Estimates, from a fitted model

# ML-estimated static dielectric constant; ML-estimated optical dielectric constant; ML-estimated Debye temperature θ_D [K]; ML-estimated compression modulus [GPa]
NaBe4BrO7: 6.4 2.66 543 61
ordered Hf0.6Ti0.4PbSe3: 76 11.9 170 36
CeP2Cs2O8: 7.8 2.72 279 40
Ca0.76Mn1.24GeO4: 10.6 3.38 469 110
Co2Ta2CaO9: 22.7 5.1 468 160
Nb2NdCsS7: 28.3 7.4 228 34
In2Ba3O5S (P4/mmm): 20.6 4.39 290 90
Li2CoTiO4: 18.0 4.41 610 130
DyKO2: 12.3 3.32 395 90
SbTiAlO6: 20.0 4.42 743 210
Ta2Cs2BaO7: 44.0 3.98 304 77
FeMnBiBaO6: 36.3 6.1 341 110
Ti0.89Mn0.11O2: 52 6.1 686 200
Ba0.1Sr0.9TiO3: 435 5.3 502 170
Sb0.78Y0.22VO4: 14.2 4.49 489 100
LiAlGe2S6: 8.3 4.87 302 32